Surrogate-model predictions for possibly hypothetical materials (not first-principles results).

Task: estimate the ML model of a learned potential result for amorphous Al55Si32La13 oxynitride with 33% N.
Answer: density 3.51 g/cm³

Task: estimate the ML-r²SCAN result for Nb2Zr2Pb2C3 [P-3m1].
Answer: estimated band gap 0.00 eV

Task: estimate the ML-r²SCAN result for tetragonal Sr2CaN2 [#139] (remark: without LO-TO splitting).
Answer: top optical phonon 447 cm⁻¹

Task: estimate the ML-r²SCAN result for the (10-10) surface of hexagonal NbRuGe [#189].
Answer: work function 4.38 eV

Q: What does ML-r²SCAN give for YMg2H7 [P41212]?
A: The static permittivity is 15.9.

Q: What does ML-r2SCAN+U give for Na3Sc3TiO8 [R-3m]?
A: The hole mass is 2.07 m_e.

Q: What does ML-r2SCAN+rVV10 give for cubic GaMoTe2 [#216]?
A: The plasma frequency is 2.94 eV.

Q: What does ML-HSE06 give for the (210) surface of tetragonal Tl2BaSnSe4 [#114] (from the bulk band edges)?
A: The ionization potential is 4.88 eV.

Q: What does ML-HSE06 give for As on Se's site in NaAsSe2 [Pc] (remark: further charges may be stable)?
A: The transition level above valence band (0/-1) is 0.86 eV.

Task: estimate the ML-r2SCAN with HSE06 band edges result for V3B2 on GaAs(001) (remark: this method failed a lab check).
Answer: electron barrier 0.59 eV

Q: What does ML-r²SCAN give for rhombohedral Fe2W3O12 [#148]?
A: The mean electron mass is 23.7 electron masses.

Task: estimate the ML-HSE06 result for a F(i) center in tetragonal CuF [#139] (remark: further charges may be stable).
Answer: transition level above valence band (0/-1) 0.56 eV

Task: estimate the ML-r²SCAN result for C13H15NO3 [P-1] (at 300 K).
Answer: isotopically pure lattice thermal conductivity 1.58 W/(m K)

Task: estimate the ML-r2SCAN+U result for a neutral Va(O) center in monoclinic La2FeAlO6 [#14] (μ_O at the O-rich limit).
Answer: defect formation energy 5.20 eV

Task: estimate the ML-r²SCAN result for DyPdGa [Pnma].
Answer: energy of formation -0.96 eV per atom

Task: estimate the ML-r2SCAN+rVV10 with HSE06 band edges result for a film of RuAl (110) on Y2O3 (110).
Answer: electron barrier 2.31 eV

Q: What does ML-HSE06 give for MgAlO(BO3) [Pnma]?
A: The electronic permittivity is 2.77.

Task: estimate the ML-r2SCAN, from the Fermi surface result for Na5Ca2N [P-3m1].
Answer: mean plasma frequency 4.58 eV

Task: estimate the ML-r²SCAN result for the (113) surface of tetragonal ZnGeP2 [#115].
Answer: surface energy 0.94 J/m²

Q: What does ML-r2SCAN with HSE06's shift give for amorphous Hf–Ba–Ge–O (27.9 at.% Hf, 6 at.% Ba, 1.4 at.% Ge and 64.7 at.% O) (remark: a learned potential made the glass; this method failed a lab check)?
A: The estimated Tauc gap is 5.49 eV.

Task: estimate the ML-r²SCAN result for orthorhombic Th4Zn2CdSe3S10 [#36].
Answer: estimated band gap 1.30 eV

Q: What does ML-r²SCAN give for Sm2MgS4 [Fd-3m]?
A: The mean electron mass is 0.45 electron masses.

Q: What does an ML model of a dielectric-dependent hybrid + SOC give for the BiLuO3/Pb0.5Sr0.5TiO3 heterojunction, strained to PrScO3 (001) (remark: this method failed a lab check)?
A: The electron barrier from the first layer into the second is -1.10 eV.

Q: What does ML-r2SCAN with HSE06 band edges give for a Br(S) center in orthorhombic Cu3NbSe2S2 [#35] (remark: further charges may be stable)?
A: The transition level above valence band (+1/0) is 1.52 eV.